Rough figures, taken from calculations and perturbed at random

## polar orthorhombic HfO2, nearest-neighbor pair of a Zr_Hf substitution and lanthanum at a hafnium site
approximate HSE06 results
pair binding energy at total charge 0: 0.14 eV

## wurtzite GaN, empty N lattice site adjacent to the Al-on-Ga substitution
approximate HSE06 results
thermodynamic charge transition level (+3/+1) from the valence band: 0.47 eV

## Ga2O3, In on Ga moving with a neighbouring V_Ga in charge state -3, β-phase
approximate HSE06 results
remark: The r2SCAN search in the smaller supercell gave a path whose top lies 0.4 eV above this path's highest saddle in that same cell
hopping barrier for long-range diffusion (along [0 1 0]): 1.45 eV

## α-Al2O3, nearest-neighbour configuration of an interstitial H atom and one Cl atom in place of a host O atom
approximate HSE06 results
remark: a lower state of Cl_O–H_i(+3) may be missing
binding energy (positive if they attract) (Cl_O(+1) + H_i(+1) + h⁺ → Cl_O–H_i(+3)): 0.77 eV

## m-ZrO2, Ge on Zr's site next to Ti on Zr's site
approximate HSE06 results
thermodynamic charge transition level (+1/0) from the valence band: 0.87 eV

## 4H-SiC, Al_Si-H_i complex
approximate HSE06 results
charge-neutral pair binding energy: 3.87 eV